Neural-network predictions for materials that may not exist (not calculations)

| Compound | Symmetry | Theory | ion-clamped dielectric constant |
|---|---|---|---|
| cobalt metastannate (CoSnO3) | R3c | ML-r2SCAN+U and PBEsol+U | 5.03 |